Output of a DFT surrogate for possibly hypothetical materials

Ba2NiIn (Cm)
functional: ML-DFT-r2SCAN
resistivity at 300 K: 86 μΩ cm

La<sub>3</sub>HgS (Pnma, #62)
functional: ML-DFT-r2SCAN
resistivity at 300 K: 161 μΩ cm

Ba4GaBi (C2/c)
functional: ML-DFT-r2SCAN
resistivity at 300 K: 154 μΩ cm

CaPdPtIn (I4<sub>1</sub>/amd, #141)
functional: ML-DFT-r2SCAN
resistivity at 300 K: 10.9 μΩ cm